{"compound": "ZrOs in contact with N-terminated diamond(110)", "method": "ML-r2SCAN with HSE06 band edges", "remark": "this method failed a lab check", "electron barrier height [eV]": 2.69}
{"compound": "CaMg2 on Ge(001)", "method": "ML-r2SCAN with HSE06 band edges", "remark": "this method failed a lab check", "electron barrier height [eV]": 0.27}
{"compound": "W5Si3 in contact with c-BN(001)", "method": "ML-r2SCAN with HSE06 band edges", "remark": "this method failed a lab check", "electron barrier height [eV]": 3.01}
{"compound": "Lu3Si5 in contact with α-Ga2O3(0001)", "method": "ML-r2SCAN with HSE06 band edges", "remark": "this method failed a lab check", "electron barrier height [eV]": -0.05}
{"compound": "Ti2Cu3 on AlN(000-1)", "method": "ML-r2SCAN with HSE06 band edges", "remark": "this method failed a lab check", "electron barrier height [eV]": 1.76}
{"compound": "CrB in contact with β-Ga2O3(-201)", "method": "ML-r2SCAN with HSE06 band edges", "remark": "this method failed a lab check", "electron barrier height [eV]": -0.05}
{"compound": "HfGa2 on InP(001)", "method": "ML-r2SCAN with HSE06 band edges", "remark": "this method failed a lab check", "electron barrier height [eV]": 0.32}
{"compound": "Y5Sn3 in contact with β-Ga2O3(001)", "method": "ML-r2SCAN with HSE06 band edges", "remark": "this method failed a lab check", "electron barrier height [eV]": -0.06}
{"compound": "HfNi2Si2 in contact with GaN(10-10)", "method": "ML-r2SCAN with HSE06 band edges", "remark": "this method failed a lab check", "electron barrier height [eV]": 0.59}
{"compound": "LaH2 in contact with AlSb(001)", "method": "ML-r2SCAN with HSE06 band edges", "remark": "this method failed a lab check", "electron barrier height [eV]": 0.50}
{"compound": "ReO3 on β-Ga2O3(100)", "method": "ML-r2SCAN with HSE06 band edges", "remark": "this method failed a lab check", "electron barrier height [eV]": 2.19}
{"compound": "TaSn2 on AlN(10-10)", "method": "ML-r2SCAN with HSE06 band edges", "remark": "this method failed a lab check", "electron barrier height [eV]": 2.44}